Values estimated by a neural network for known or invented materials

With ML-r2SCAN, we obtain for thorium titanate [C2/c] an electron band mass of 5.2 m₀. With ML-r2SCAN, we obtain for ordered Mg0.5Zn0.5Si2O5 [Cmcm] an electron band mass of 0.54 m₀. Calculations on cesium yttrium cadmium telluride (CsYCdTe3) [P2_1/m] with ML-r2SCAN+rVV10 yield an electron band mass of 0.51 m₀. With ML-r2SCAN+rVV10, we obtain for lithium guanidinate [P2_1/c] an electron band mass of 1.03 m₀. With ML-r2SCAN+U+rVV10, we obtain for KMnRhBr6 [P312] an electron band mass of 5.0 m₀. Calculations on K8NaInMo2O12 [Immm] with ML-r2SCAN yield an electron band mass of 3.6 m₀. With ML-r2SCAN, we obtain for ordered Ba0.5Ca0.5Si2O5 [P4/ncc] an electron band mass of 0.51 m₀. Calculations on DyBr2Cl [C2/m] with ML-r2SCAN+rVV10 yield an electron band mass of 1.29 m₀. Calculations on C2H8Cl3GeN [C2/c] with ML-r2SCAN+rVV10 yield an electron band mass of 1.36 m₀. With ML-r2SCAN+U, we obtain for Cd2InNpO6 [P-1] an electron band mass of 6.7 m₀. Calculations on barium zinc fluoride [I4_1/a] with ML-r2SCAN yield an electron band mass of 0.57 m₀. Calculations on cesium protactinium oxide (CsPaO3) [Pm-3m] with ML-r2SCAN, without spin-orbit coupling, over all directions yield an electron band mass of 11.9 m₀.